1. Sc2SnO4 [I4_1/amd]: ML-r2SCAN+rVV10 mh* 1.12 m₀
2. MnZrSe3 [R-3]: ML-r2SCAN+rVV10 mh* 0.77 m₀
3. K3V2SnCl6F3 [P-1]: ML-r2SCAN+U+rVV10 mh* 18.0 m₀
4. Ta3Al3Cr3Co2P2O26 [P4_2nm]: ML-r2SCAN+U mh* 5.3 m₀
5. Na4BeZnSi2O8 [C2/c]: ML-r2SCAN, averaged at 300 K, over all directions avg. mh* 7.3 m₀
6. C2S7 [Cm]: ML-r2SCAN+rVV10 mh* 2.50 m₀
7. Cr3W2O10 [P1]: ML-r2SCAN+U mh* 5.7 m₀
8. Sr2VCl2F4 [C2/m]: ML-r2SCAN+U+rVV10 mh* 33 m₀